Approximate values from a learned model for known or invented materials (not first-principles results):

The (10-10) surface of ZrCuAuAl in P63mc was studied in ML-RPBE, where its O adsorption energy (RPBE) equals -2.18 eV.
A Cl-on-O substitution (ClO) in lithium tantalum oxide Li7TaO6 in R3 was studied in ML-r2SCAN with HSE06 band edges (remark: further charges may be stable), where its (0/+) charge transition level above the VBM equals 5.17 eV.